Estimates for ideal, clean interfaces

Crystal; Functional; Remark; Work of separation W_sep [J/m^2]
bcc W(110) with an α-V2C(010) overlayer; estimated r2SCAN+rVV10; -; 5.21
rhombohedral CsICl2(01-12) with an orthorhombic NiSi(001) overlayer; estimated r2SCAN+rVV10; this method failed a lab check: work of separation; 1.1
CsCl-type ThTe(111) with a cubic Ir(100) overlayer; estimated r2SCAN+rVV10; -; 4.25
Ni(001) on PbF2(110) (fluorite type); estimated r2SCAN+rVV10; this method failed a lab check: a work of adhesion's change between two substrates; 0.9
hexagonal BaAgP(10-10) with a tetragonal BaTiO3(100) overlayer; estimated r2SCAN+rVV10; -; 0.7
Im-3m Cs(100) on Im-3m W(100); estimated r2SCAN+rVV10; -; 0.85
Fm-3m VN(100) on Fm-3m NaCl(110); estimated r2SCAN+rVV10; this method failed a lab check: work of separation; 0.35
L12 HfIr3(110) with a cubic ScSe(100) overlayer; estimated r2SCAN+rVV10; -; 3.62